Calculated results with some random noise added

baddeleyite-type hafnium dioxide, Ca$_{\mathrm{Hf}}$–Sr$_{\mathrm{Hf}}$
functional: approximate HSE06
binding energy E$_{b}$ for Fermi level at the conduction band minimum (energy released on pairing): -0.79 eV